Estimated by a model fitted to DFT

We ran ML-predicted HSE06 on an extra, interstitial F atom paired with interstitial N in monoclinic HfO2 (remark: shallow levels aren't counted) and found that its -2/-4 level below the conduction band minimum is 1.79 eV.